compound	space group	method	result
orthorhombic TiY2O5 (100)	Cmc2_1	ML-DFT (r2SCAN)	ΔE_NO* (r2SCAN) 1.79 eV
monoclinic VCuK2S2Se2	C2/c	ML-r2SCAN+rVV10	predicted band gap 1.21 eV